According to ML-DFT-r2SCAN, Ag2ZnO2 (P2_1/c) has a shear modulus of 19.1 GPa.

According to ML-DFT-r2SCAN, Zr35Nb5In2Rh8Au14 (Cm) has an energy of formation of -0.53 eV per atom.

At the ML-r2SCAN+rVV10 with HSE06 band edges level, a native S interstitial in Bi2S3 (Pnma) (at the allowed chemical potentials that minimize its formation energy) (remark: further charges may be stable) shows a formation energy with Fermi level in mid gap of 0.98 eV.

According to ML-DFT-r2SCAN, Sb in Ag at 400 K has a free energy of segregation to grain boundaries of -0.20 eV.